These calculated values have been blurred a little, so none is exact

{"compound": "monoclinic hafnium dioxide", "space_group": "P21/c", "system": "Zr on the Hf site adjacent to Al on the Hf site", "method": "approximate DFT-HSE06", "(0/−) thermodynamic transition level above the valence band edge [eV]": 0.5}